- non-crystalline aluminum silicon germanium boron oxide (Al0.4Si0.37Ge0.12B0.11O1.745): ML-r²SCAN+rVV10 (remark: a learned potential made the glass) Young modulus 76 GPa
- P-6m2 NbN(10-12) on P4/nmm NdSF(001): ML-r²SCAN+rVV10 (remark: this method failed a lab check) ideal work of separation 2.1 J/m2
- vanadium [P6/mmm], isolated Si impurity: ML-r2SCAN solution energy relative to the elemental solute -1.6 eV
- ScTi5Ru6 [Immm]: ML-r2SCAN ω_p 4.7 eV
- Ca-Tc-Pd compound Ca2Tc3Pd [R-3m]: ML-r²SCAN, quasi-harmonic to first order average linear CTE at 300 K (r2SCAN) 10 10⁻⁶/K
- lanthanum silver nickel phosphide LaAgNiP2 [P2/m]: ML-r2SCAN K_0 106 GPa
- amorphous Hf42B40Co18 oxynitride with 40% N: ML-r2SCAN (remark: a learned potential made the glass) static relative permittivity ε_r 15
- Ba2PoO5 [C2/c]: ML-HSE06 formation energy per atom -1.8 eV/atom
- Ta-Ag compound TaAg2 [Pnma], (100) surface plane: ML-r2SCAN work function 4.3 eV
- Li(110) bonded to Al2O3(0001) (corundum type): ML-r²SCAN+rVV10 with HSE06 band edges Schottky barrier height for electrons 2.7 eV
- W-Cu-Au compound W2CuAu3 [Pmm2]: ML-r2SCAN K_0 213 GPa
- Ca-Cu-Ga compound Ca5Cu2Ga [I4/mcm], (110) surface plane: ML-r2SCAN work function 2.7 eV
- BiB15Sb4As8P4(10-2) surface [P-1]: ML-r2SCAN surface energy per unit area 1.0 J/m2
- SrCu2Cd4 [P42/mnm], (110) surface: ML-r²SCAN+rVV10 work function 3.6 eV
- CsK2CuO2 [P1], at 300 K: ML-r2SCAN κ_L (isotopically pure) 0.8 W/m·K
- Mg(10-10)/1L α-In2Se3 (tetrahedral In down): ML-r²SCAN+rVV10 with HSE06 band edges (remark: this method failed a lab check) Schottky barrier height for electrons 0.0 eV